Formula  Space group  System  Theory  Remark  Result
AlGaN<sub>2</sub>(000-1) covered by MgLa  -  -  ML-r2SCAN with HSE06 band edges  this method failed a lab check  E<sub>c</sub> − E<sub>F</sub> at the interface 1.72 eV
Bi<sub>4</sub>AlGe<sub>4</sub>O<sub>14</sub>(AsO<sub>4</sub>)  Pm  -  ML-HSE06 hybrid DFT  -  heat of formation -1.54 eV/atom
Pnma Sr2Sn(100) on F-43m ZnTe(100)  -  -  ML-r2SCAN+rVV10 with HSE06 band edges  -  ΔE<sub>v</sub> (Sr<sub>2</sub>Sn relative to ZnTe) 0.97 eV
amorphous La<sub>2</sub>O<sub>3</sub>-SiO<sub>2</sub>-Al<sub>2</sub>O<sub>3</sub> (30.7 mol% La<sub>2</sub>O<sub>3</sub> and 12.1 mol% Al<sub>2</sub>O<sub>3</sub>, balance SiO<sub>2</sub>)  -  -  ML-HSE06 hybrid DFT  a learned potential made the glass  predicted E<sub>gap</sub> (incl. tail states) 5.65 eV
GaHS  R3m  -  ML-r2SCAN+rVV10  -  G-modulus 19.0 GPa
CH4AgClN2S  Pbca  -  ML-r2SCAN+rVV10  -  conduction-band effective mass 1.09 m₀
MnAl<sub>2</sub>  Cmmm  (021)-oriented surface  ML-r2SCAN meta-GGA  -  E<sub>vac</sub> − E<sub>F</sub> 4.34 eV
La<sub>4</sub>O<sub>3</sub>Se  R-3m  -  ML-r2SCAN+rVV10  -  B<sub>0</sub> 108 GPa
HfU<sub>2</sub>O<sub>8</sub>  P2<sub>1</sub>3  uranium-on-hafnium antisite  ML-HSE06 hybrid DFT  further charges may be stable  (+1/0) defect level above the top of the valence band 2.54 eV
CsPuWS<sub>4</sub>  Pmma  -  ML-r2SCAN+rVV10  -  heat of formation -1.44 eV/atom
Y<sub>4</sub>Sn<sub>3</sub>  I-43d  (211)-oriented surface  ML-DFT (PBEsol)  -  surface formation energy 1.25 J/m^2
In0.0625Ga0.9375As0.125P0.875/AlP on InP(001)  -  -  ML-HSE06 with spin–orbit coupling  this method failed a lab check  ΔE<sub>v</sub> (In<sub>0.0625</sub>Ga<sub>0.9375</sub>As<sub>0.125</sub>P<sub>0.875</sub> relative to AlP) 0.59 eV
Hf<sub>2</sub>SnO<sub>2</sub>  I4/mmm  (102)-oriented surface  ML-r2SCAN meta-GGA  -  surface formation energy 1.13 J/m^2
junction between BaTiO<sub>3</sub> and PbHfO<sub>3</sub> on a (001) BaSnO<sub>3</sub> substrate  -  -  an ML model of a dielectric-dependent hybrid with spin–orbit coupling  this method failed a lab check  ΔE<sub>c</sub> (PbHfO<sub>3</sub> relative to BaTiO<sub>3</sub>) 0.86 eV
OsSi(110) covered by monoclinic MoO<sub>2</sub>(10-1)  -  -  ML-r2SCAN+rVV10 with HSE06 band edges  this method failed a lab check  E<sub>c</sub> − E<sub>F</sub> at the interface 0.72 eV
R-3m YOF(0001) on P-421c Pd4Se(110)  -  -  ML-r2SCAN+rVV10  this method failed a lab check  ideal work of separation 0.62 J/m^2
Li3TiV2O6  C2/m  (20-1) surface  ML-r2SCAN meta-GGA  -  E<sub>vac</sub> − E<sub>F</sub> 2.44 eV
W2MnGe6  Immm  -  ML-r2SCAN meta-GGA  -  predicted E<sub>g</sub> 0.00 eV
Ca<sub>2</sub>BiF  Cmcm  temperature: 300  ML-r2SCAN meta-GGA  -  directionally averaged lattice thermal conductivity κ<sub>l</sub> at 300 K for a monoisotopic composition (Peierls–Boltzmann equation, r2SCAN) 1.74 W/mK
Gd<sub>4</sub>LuSc<sub>3</sub>O<sub>12</sub>  P-1  -  ML-r2SCAN meta-GGA  -  ε<sub>∞</sub> 4.43
Ga<sub>3</sub>AsP<sub>2</sub>  R3m  hydrogen interstitial  ML-r2SCAN with HSE06 band edges  further charges may be stable  (+1/0) defect level above the top of the valence band 1.03 eV
amorphous Na<sub>2</sub>O-Nb<sub>2</sub>O<sub>5</sub>-HfO<sub>2</sub> (16.5 mol% HfO<sub>2</sub> and 10.1 mol% Nb<sub>2</sub>O<sub>5</sub>, balance Na<sub>2</sub>O)  -  -  ML-r2SCAN+rVV10  a learned potential made the glass  formation energy -2.29 eV/atom
Sn  I41/amd  dilute Mg solute  ML-r2SCAN meta-GGA  -  solution energy relative to the elemental solute 0.01 eV
GaN(10-10) covered by ScB<sub>2</sub>  -  -  ML-r2SCAN meta-GGA  -  interfacial energy 1.10 J/m^2